Estimates, from a fitted model

Columns: ML-estimated formation enthalpy [eV atom⁻¹]; ML-estimated thermal conductivity [W/m·K]
As₄N₃Cl₁₁, -0.44 1.0
Cs3Na(WO4)2, -2.34 1.0
BaAg2Se2 [I4/mmm], -1.02 0.62
Zn₉Mg₁₂La₂O₂₄, -2.61 3.6
CoNdTe₃ [Pnma], -0.90 1.1
AgYbF₄, -3.19 1.7
K8SiS6, -1.37 1.0
LaTlF₄, -3.50 1.3
CaSn2As2, -0.54 2.2
Sm2Zr2S2, -1.52 12
Ni₁₆S₇, -0.36 10
Sb3AsS2, -0.19 1.1
Rb6MgO4 [P63mc], -1.53 1.1
In₀.₈₄Se₀.₇Te₀.₃, -0.54 0.63
ordered CuTe₀.₅Se₀.₅, -0.16 10
Ni₂As, -0.29 14
Co₃Sn₂S₁.₆₁Se₀.₃₉, -0.36 2.0
Eu₃B₃N₅, -1.36 7.7
CdH₂, 0.17 3.7
PtCd₂N₂, 0.15 6.8
NaH3F4, -2.04 2.7
Na8GeO6, -1.75 2.9
PbS2, -0.36 1.5
NbMnB, -0.54 24
MgMo, 0.15 33
VCl₅, -1.08 1.3
Ti0.9Dy0.1H1.5, -0.49 14
Cs6LiReO7, -1.80 0.67
RuY, -0.36 69
F3OAs, -1.97 2.1
Zn₂Se₃O₈, -1.21 1.6
Cu₂KO₂ [Pnma], -1.06 1.7